crystal & space group & theory & remark & result \\
\hline
non-crystalline Al2O3-BaO (molar ratio 37:63) & - & ML-r2SCAN+rVV10 & a learned potential made the glass & modulus of elasticity 63 GPa \\
Ti4Zn5In & #12 & ML-DFT (r2SCAN) & - & shear modulus 55 GPa \\
CaTi2Si9 & #141 & ML-DFT (r2SCAN) & - & predicted electronic band gap 0.00 eV \\
Ba2Cu7O9 & #131 & ML-hybrid DFT (HSE06) & - & predicted electronic band gap 2.22 eV \\